42SiO2·32ZrO2·26BaO glass | ML-r²SCAN (remark: a learned potential made the glass) | total dielectric constant (electronic + ionic) 11.7
La0.54Hf0.46O0.883N0.565 glass | ML-r²SCAN (remark: a learned potential made the glass) | total dielectric constant (electronic + ionic) 24.9
73.6SiO2·22.7B2O3·3.7ZrO2 glass | ML-r²SCAN (remark: a learned potential made the glass) | total dielectric constant (electronic + ionic) 3.83
amorphous Ta73Ga24S3 oxide | ML-r²SCAN (remark: a learned potential made the glass) | total dielectric constant (electronic + ionic) 15.2
(SnO2)0.559(In2O3)0.242(ZnO)0.199 glass | ML-r²SCAN (remark: a learned potential made the glass) | total dielectric constant (electronic + ionic) 15.4
Si0.71Ba0.29O0.927N0.522 glass | ML-r²SCAN (remark: a learned potential made the glass) | total dielectric constant (electronic + ionic) 9.6
amorphous Co58Mg42 oxide | ML-r²SCAN (remark: a learned potential made the glass) | total dielectric constant (electronic + ionic) 12.2
amorphous In58Zn34Ga8 oxide | ML-r²SCAN (remark: a learned potential made the glass) | total dielectric constant (electronic + ionic) 14.9
As44Te13Se43 glass | ML-r²SCAN (remark: a learned potential made the glass) | total dielectric constant (electronic + ionic) 14.0
30.2Al2O3·28.6La2O3·41.3HfO2 glass | ML-r²SCAN (remark: a learned potential made the glass) | total dielectric constant (electronic + ionic) 17.5
43.9Bi2O3·37.4SiO2·18.7CaO glass | ML-r²SCAN (remark: a learned potential made the glass) | total dielectric constant (electronic + ionic) 18.7
58.3TeO2·19Sc2O3·22.6HfO2 glass | ML-r²SCAN (remark: a learned potential made the glass) | total dielectric constant (electronic + ionic) 17.4